Calculated results with some random noise added

{"formula": "ferroelectric orthorhombic HfO2", "case": "Al at a Hf site next to F on the O site", "xc": "approximate HSE06", "ε(+1/0) − E_V [eV]": 0.58}
{"formula": "wurtzite GaN", "case": "complex of B substituting for Ga and substitutional In on the Ga sublattice", "xc": "approximate HSE06", "binding energy associated with B_Ga(0) + In_Ga(0) → B_Ga–In_Ga(0) [eV]": 0.12}
{"formula": "C", "sg": "Fd-3m", "case": "Si on C's site next to interstitial H", "xc": "approximate HSE06", "remark": "Si_C–H_i(0) is lower with its parts further apart", "ε(+1/0) referenced to the valence band edge [eV]": 2.01}